Estimates, from a fitted model

For each compound: ML-estimated atomic volume [Å³]; ML-estimated formation enthalpy per atom [eV/atom]; ML-estimated bulk modulus [GPa]
Mg₂GeB₂Dy₅ is 22.2 -0.48 70
K2Tm2S7 is 24.3 -1.57 38.4
SnCeSr₂O₆ is 14.41 -3.06 133
BiEu₂Sb₂ is 31.3 -0.95 37.9
Pt₃Al₇La is 17.17 -0.87 129
KCu₂ is 21.4 0.12 40.8
NaErSnO4 is 12.85 -2.71 123
CaCsH₆N₃ is 12.38 -0.48 23.9
Ge₀.₉₄₆Mg₀.₀₅₄ is 22.5 0.00 69
Cd₃SrSb₄S₁₄ is 24.4 -0.52 28.4
Er₇H₃ (P6₃mc, #186) is 21.8 -0.40 57
LaKCdS₃ is 27.3 -1.68 31.7
H₄C₅SFN₂ is 11.17 -0.07 11.4
NbFeCa₂O₆ is 11.67 -2.90 166
BiTa₄CsO₁₂ is 13.81 -2.78 141
CsLiH2SO5 is 13.83 -1.78 22.9
K2SnF8 is 15.56 -2.53 21.0
PtMnHf is 16.81 -0.78 159
Al₀.₉Ga₀.₁N is 10.56 -1.55 206
W₃Ta₉Cs is 20.0 0.00 125
NbCs₂PO₆ is 18.32 -2.66 32.0
Co₀.₁Ir₀.₉ is 13.88 0.02 337
Si₃H₃N₅O₅ is 11.59 -1.12 23.0
Cu₂HgCrO₆ is 13.23 -1.08 53
AlBaGe₄N₅O₃ is 13.99 -1.22 109
CsTbSrTe3 is 39.0 -1.70 23.8
Na₄Te₄As₂Cu₂O₁₇ is 14.15 -1.45 43.7
Sn₂₂Mn₁₂Gd₁₂CeLi is 22.6 -0.56 67
Ag₄S₀.₉₄Se₀.₀₆I₂O₄ is 19.83 -0.72 35.9
YH₅S₂O₈ is 10.86 -1.64 31.0
SiSeS₃ (R3̄, #148) is 24.7 -0.47 13.6
RbTaGeO5 is 15.27 -2.53 85